Machine-learning estimates, not calculations

When Bi on Si's site next to a vacancy of C in 3C-SiC [F-43m] is calculated with estimated HSE06 (remark: shallow levels aren't counted), the transition level below conduction band (+1/0) is 0.38 eV.